{"formula": "non-crystalline TeO2-Ta2O5-ZrO2-GeO2 (27.9 mol% ZrO2, 19.8 mol% GeO2 and 16.3 mol% Ta2O5, balance TeO2)", "xc": "ML-r2SCAN+rVV10", "remark": "a learned potential made the glass", "formation energy [eV/atom]": -2.39}
{"formula": "Sn3CuY3(2 0 -1) surface", "sg": "#12", "xc": "ML-r²SCAN", "work function [eV]": 3.07}
{"formula": "BiAgLa2S5", "sg": "#62", "xc": "ML-r²SCAN", "mean linear thermal expansion at 300 K [ppm/K]": 13.8}
{"formula": "VGa2Co11Si2Pt4", "sg": "#65", "xc": "ML-r²SCAN", "predicted band gap [eV]": 0.00}
{"formula": "Mg on top of O-terminated diamond (111)", "xc": "ML-r²SCAN", "interface energy [J/m²]": -5.62}
{"formula": "Ag", "case": "dilute limit of Al doping", "xc": "ML-r²SCAN", "heat of solution from its element [eV]": -0.16}
{"formula": "Ni2Pd8Mg", "sg": "#12", "xc": "ML-r²SCAN", "plasma frequency [eV]": 3.99}
{"formula": "Sn2TiSr4O10", "sg": "#2", "xc": "ML-r²SCAN", "hole mass [m_e]": 2.65}
{"formula": "ZnAsO2F3", "sg": "#176", "xc": "ML-HSE06+D3", "predicted band gap [eV]": 5.44}
{"formula": "Ba2SiSe4", "sg": "#14", "xc": "ML-r2SCAN+rVV10", "electron effective mass [m_e]": 1.03}
{"formula": "TiCaO3", "sg": "#161", "case": "H interstitial (H_i)", "xc": "ML-DD-RSH-CAM", "remark": "further charges may be stable", "transition level above valence band (+1/0) [eV]": 4.41}
{"formula": "YSbO4", "sg": "P-1", "xc": "ML-r²SCAN", "mean linear thermal expansion at 300 K [ppm/K]": 5.6}
{"formula": "La5Si3 on top of 4H-SiC (0001)", "xc": "ML-r²SCAN", "interface energy [J/m²]": 1.51}
{"formula": "CaLaZn2Cu4", "sg": "Fm-3m", "case": "(210) surface", "xc": "ML-r²SCAN", "surface energy [J/m2]": 0.87}
{"formula": "Ag (100) (Fm-3m)/LaCuOS (001) (P4/nmm)", "xc": "ML-r2SCAN+rVV10 with HSE06 band edges", "remark": "this method failed a lab check", "electron barrier [eV]": 2.03}
{"formula": "Mg2Nb", "sg": "#227", "xc": "ML-r²SCAN", "plasma frequency [eV]": 3.52}
{"formula": "H6C5Se2N4O2", "sg": "P21/c", "xc": "ML-HSE06", "predicted band gap [eV]": 3.16}
{"formula": "CdGeN2(10-17) surface", "sg": "#166", "xc": "ML-r²SCAN", "surface energy [J/m2]": 0.75}
{"formula": "single-layer MoSSe (S side down) contacted by Zr (0001)", "xc": "ML-r2SCAN+rVV10", "unrelaxed work of separation [J/m²]": 3.19}
{"formula": "Mo3In2ZrCaO15", "sg": "#60", "xc": "ML-HSE06", "formation energy [eV/atom]": -2.25}
{"formula": "MoGa2K6O9", "sg": "#1", "xc": "ML-HSE06", "predicted band gap [eV]": 4.53}
{"formula": "Zn2Y2Se5", "sg": "#12", "case": "neutral Y vacancy (V_Y), Y-rich limit", "xc": "ML-r2SCAN+rVV10", "formation energy [eV]": 7.83}
{"formula": "ZrNiMgO4", "sg": "#1", "xc": "ML-r2SCAN+U", "predicted band gap [eV]": 3.74}
{"formula": "YMg14Bi", "sg": "Amm2", "xc": "ML-r²SCAN", "shear modulus [GPa]": 18.6}